ML-r2SCAN+rVV10 predicts that ordered K0.5Na0.5AlTeSe [C2/c] has a Young's modulus of 27.2 GPa.
ML-r2SCAN shifted to the HSE06 gap gives Dy2CuSn4S12 [P-1] a refractive index at 589 nm of 2.79.